| Crystal | Space group | Theory | Estimated band gap [eV] |
|---|---|---|---|
| orthorhombic ordered CaTe₀.₈S₀.₂ | Immm | ML-HSE06+D3 | 2.15 |
| orthorhombic Mg₂YPN₄ | Pmn2₁ | an ML model of an optimally tuned hybrid with spin-orbit coupling | 4.53 |
| WGe2Te2 | P3m1 | ML-G0W0 with spin-orbit coupling | 0.68 |
| CdTi4(PO4)6 | P-1 | ML-HSE06 hybrid DFT | 4.56 |
| Ti3Ge5Bi2Sb2Ir4Pt4 | I-42m | ML-HSE06 hybrid DFT | 0.54 |
| orthorhombic CsFePaS₃ | Cmcm | ML-HSE06 hybrid DFT | 0.04 |
| Ag2CdSiTe2S2 | C2 | ML-HSE06 hybrid DFT | 1.59 |
| LaZrNbN3 | P3m1 | ML-HSE06 hybrid DFT | 0.00 |
| tetragonal Li₂RuF₆ | P4₂/mnm | ML-HSE06 hybrid DFT | 2.68 |
| orthorhombic CoNb₂S₄ | Pnnm | ML-HSE06 hybrid DFT | 0.11 |
| trigonal In₃NaHg₂F₉ | P-3m1 | ML-HSE06 hybrid DFT | 0.00 |
| M-EuTaO₄ | - | ML-HSE06 hybrid DFT | 3.61 |
| AgScSnTe3 | Cmcm | ML-HSE06 hybrid DFT | 0.72 |
| rhombohedral CeTh₄O₁₀ | R-3m | ML-DD-RSH-CAM | 4.48 |
| Na2PbZnS4 | I-42m | ML-DD-r2SCANH with spin-orbit coupling | 2.09 |
| rhombohedral ordered Ga₀.₈Al₀.₂Sb | R3m | ML-GW (G0W0@r2SCAN) | 0.94 |
| triclinic C₈H₁₂N₈O₅ | P-1 | ML-HSE06 hybrid DFT | 3.74 |
| monoclinic HgNpO₂(TeO₃)₂ | C2/m | ML-HSE06 hybrid DFT | 3.41 |
| monoclinic Ca₆(OH)S₅I | P2₁/m | ML-DD-RSH-CAM with spin-orbit coupling | 4.70 |
| monoclinic Ge₈H₁₁N₃O₄ | P2₁ | ML-HSE06 hybrid DFT | 3.66 |
| tetragonal PbSe₂ | I-42d | ML-HSE06 with spin-orbit coupling | 0.65 |
| Mg3Zn2Cd10S15 | Pm | ML-DD-RSH-CAM with spin-orbit coupling | 3.27 |
| Sr3Mo2O9 | C2/c | ML-HSE06 hybrid DFT | 3.55 |
| cubic Y₃PS₃ | Pm-3m | ML-HSE06 hybrid DFT | 0.77 |